Compound & Method & Remark & Result \\
\hline
Al0.5625Ga0.4375P/GaAs0.375Sb0.625 on GaAs(001) & ML-HSE06+SOC & this method failed a lab check & conduction-band edge of GaAs₀.₃₇₅Sb₀.₆₂₅ above that of Al₀.₅₆₂₅Ga₀.₄₃₇₅P 0.31 eV \\
junction between Ga₀.₉₃₇₅In₀.₀₆₂₅N and In₀.₂₅Al₀.₃₇₅Ga₀.₃₇₅N, strained to AlN (0001) & ML-HSE06+SOC & this method failed a lab check & conduction-band edge of In₀.₂₅Al₀.₃₇₅Ga₀.₃₇₅N above that of In₀.₀₆₂₅Ga₀.₉₃₇₅N -0.14 eV \\
junction between In₀.₁₈₇₅Ga₀.₈₁₂₅P₀.₅Sb₀.₅ and Ga₀.₂₅Al₀.₇₅As, strained to GaAs₀.₈₇₅P₀.₁₂₅ (001) & ML-HSE06+SOC & this method failed a lab check & conduction-band edge of Al₀.₇₅Ga₀.₂₅As above that of In₀.₁₈₇₅Ga₀.₈₁₂₅P₀.₅Sb₀.₅ -0.04 eV \\
junction between Ga₀.₉₃₇₅In₀.₀₆₂₅N and Zn₀.₆₂₅Mg₀.₃₇₅O, strained to GaN (101̄0) & ML-HSE06+SOC & this method failed a lab check & conduction-band edge of Mg₀.₃₇₅Zn₀.₆₂₅O above that of In₀.₀₆₂₅Ga₀.₉₃₇₅N 0.27 eV \\
junction between GaAs and ZnS, strained to GaAs (001) & ML-HSE06+SOC & this method failed a lab check & conduction-band edge of ZnS above that of GaAs 0.15 eV \\
In0.9375Al0.0625As0.375P0.625/GaAs0.5Sb0.5 on InP(001) & ML-HSE06+SOC & this method failed a lab check & conduction-band edge of GaAs₀.₅Sb₀.₅ above that of In₀.₉₃₇₅Al₀.₀₆₂₅As₀.₃₇₅P₀.₆₂₅ 0.26 eV \\
In0.5Al0.5P/MgS on GaAs(001) & ML-HSE06+SOC & this method failed a lab check & conduction-band edge of MgS above that of In₀.₅Al₀.₅P 0.34 eV \\
junction between GaN and In₀.₁₈₇₅Al₀.₁₂₅Ga₀.₆₈₇₅N, strained to Al₀.₅Ga₀.₅N (0001) & ML-HSE06+SOC & this method failed a lab check & conduction-band edge of In₀.₁₈₇₅Al₀.₁₂₅Ga₀.₆₈₇₅N above that of GaN -0.41 eV \\
junction between ZnTe₀.₇₅Se₀.₂₅ and Ga₀.₆₈₇₅In₀.₃₁₂₅P, strained to GaAs (110) & ML-HSE06+SOC & this method failed a lab check & conduction-band edge of In₀.₃₁₂₅Ga₀.₆₈₇₅P above that of ZnSe₀.₂₅Te₀.₇₅ -0.22 eV \\
junction between InP₀.₆₂₅As₀.₃₇₅ and In₀.₁₂₅Ga₀.₈₇₅As₀.₁₂₅Sb₀.₈₇₅, strained to InP (001) & ML-HSE06+SOC & this method failed a lab check & conduction-band edge of In₀.₁₂₅Ga₀.₈₇₅As₀.₁₂₅Sb₀.₈₇₅ above that of InAs₀.₃₇₅P₀.₆₂₅ 0.55 eV \\
junction between AlAs and Al₀.₈₁₂₅In₀.₁₈₇₅As, strained to GaAs (110) & ML-HSE06+SOC & this method failed a lab check & conduction-band edge of In₀.₁₈₇₅Al₀.₈₁₂₅As above that of AlAs -0.01 eV \\
junction between Ga₀.₄₃₇₅In₀.₅₆₂₅As and MgS₀.₆₂₅Se₀.₁₈₇₅Te₀.₁₈₇₅, strained to InP (001) & ML-HSE06+SOC & this method failed a lab check & conduction-band edge of MgS₀.₆₂₅Se₀.₁₈₇₅Te₀.₁₈₇₅ above that of In₀.₅₆₂₅Ga₀.₄₃₇₅As 1.17 eV \\
junction between GaAs and In₀.₄₃₇₅Al₀.₁₈₇₅Ga₀.₃₇₅As, strained to GaAs (001) & ML-HSE06+SOC & this method failed a lab check & conduction-band edge of In₀.₄₃₇₅Al₀.₁₈₇₅Ga₀.₃₇₅As above that of GaAs -0.16 eV \\
junction between In₀.₀₆₂₅Al₀.₄₃₇₅Ga₀.₅P and GaP, strained to AlP (001) & ML-HSE06+SOC & this method failed a lab check & conduction-band edge of GaP above that of In₀.₀₆₂₅Al₀.₄₃₇₅Ga₀.₅P 0.21 eV \\
In0.1875Al0.375Ga0.4375N/In0.1875Al0.8125N on AlN(0001) & ML-HSE06+SOC & this method failed a lab check & conduction-band edge of In₀.₁₈₇₅Al₀.₈₁₂₅N above that of In₀.₁₈₇₅Al₀.₃₇₅Ga₀.₄₃₇₅N 0.40 eV \\
junction between Cd₀.₉₃₇₅Zn₀.₀₆₂₅Te and Mg₀.₅Cd₀.₅Te, strained to CdTe (001) & ML-HSE06+SOC & this method failed a lab check & conduction-band edge of Cd₀.₅Mg₀.₅Te above that of Zn₀.₀₆₂₅Cd₀.₉₃₇₅Te 0.46 eV \\